Machine-learning estimates, not calculations

At the ML-predicted r2SCAN+rVV10 level, the hexagonal Mg(10-10)/cubic Nb3Pt(110) interface shows a work of interfacial separation of 3.08 J/m2.

According to ML-predicted r2SCAN+rVV10, I4/mmm Y2BiO2(101) on C2/m NbTe2(10-1) has a work of interfacial separation of 1 J/m2.

According to ML-predicted r2SCAN+rVV10, Co(0001) on VSi2(11−21) (C40 structure) (remark: this method has passed no lab check, and failed one on pairs that react) has a work of separation (WoS) of 4.57 J/m2.

At the ML-predicted r2SCAN+rVV10 level, the cubic TmAu(110)/cubic YMg(100) interface shows a work of interfacial separation of 2.12 J/m2.

According to ML-predicted r2SCAN+rVV10, the cubic PtAl(111)/hexagonal ScAl3C3(0001) interface (remark: this method failed a lab check: work of separation) has a work of interfacial separation of 3.27 J/m2.

According to ML-predicted r2SCAN+rVV10, Pm-3m ThRh3(110) on F-43m TiPtGe(100) (remark: this method failed a lab check: work of separation) has a work of interfacial separation of 3.97 J/m2.

At the ML-predicted r2SCAN+rVV10 level, I4/mcm W2B(211) on I41/amd Mg2NF(001) (remark: this method failed a lab check: work of separation) shows a work of interfacial separation of 1.95 J/m2.

According to ML-predicted r2SCAN+rVV10, the cubic Li3Sb(110)/cubic ZnS(110) interface has a work of interfacial separation of 0.77 J/m2.